Machine-learning estimates for materials that may not exist.

## amorphous germanium-arsenic (37 at.% Ge and 63 at.% As)
ML-r2SCAN+D3 results
remark: a learned potential made the glass
ΔE$_{f}$: -0.04 eV atom⁻¹

## amorphous Sb13Ge11Se76
ML-r2SCAN+D3 results
remark: a learned potential made the glass
ΔE$_{f}$: -0.09 eV atom⁻¹

## amorphous Si49Y38Sr13 oxide
ML-r2SCAN meta-GGA results
remark: a learned potential made the glass
ΔE$_{f}$: -3.34 eV atom⁻¹

## a-Sr$_{20.1}$Si$_{12.1}$Ta$_{8.1}$O$_{50.1}$N$_{9.6}$
ML-r2SCAN meta-GGA results
remark: a learned potential made the glass
ΔE$_{f}$: -2.84 eV atom⁻¹

## amorphous gallium-germanium-silicon-antimony-sulfur (17 at.% Ga, 22 at.% Ge, 18 at.% Si, 14 at.% Sb and 29 at.% S)
ML-r2SCAN+D3 results
remark: a learned potential made the glass
ΔE$_{f}$: -0.22 eV atom⁻¹

## a-Si$_{31.3}$Ta$_{3.4}$Al$_{2.6}$O$_{38.3}$N$_{24.5}$
ML-r2SCAN meta-GGA results
remark: a learned potential made the glass
ΔE$_{f}$: -2.09 eV atom⁻¹

## amorphous silicon-antimony-tellurium-selenium (13 at.% Si, 5 at.% Sb, 41 at.% Te and 41 at.% Se)
ML-r2SCAN+D3 results
remark: a learned potential made the glass
ΔE$_{f}$: -0.10 eV atom⁻¹

## a-Si$_{16.9}$La$_{15.7}$Mg$_{4}$Ti$_{3.6}$O$_{41.8}$N$_{17.9}$
ML-r2SCAN meta-GGA results
remark: a learned potential made the glass
ΔE$_{f}$: -2.69 eV atom⁻¹